Neural-network predictions for real and hypothetical materials (not calculations)

Sr2SiO4 [Fddd], neutral Si vacancy, Si-rich | ML-r2SCAN meta-GGA | change in total magnetic moment 0.01 μB
orthorhombic Dy2Zr6Ag9Cl2F46 [#16] | ML-r2SCAN meta-GGA | ⟨ω_ph⟩ 244 cm⁻¹
monoclinic TmIn3O6 [#11] | ML-r2SCAN meta-GGA (remark: 4f levels left out) | estimated E_g (direct) 2.25 eV
Ba2MgWO6(110)/CaPtO3(110) | ML-r2SCAN+rVV10 | interface dipole potential -0.87 eV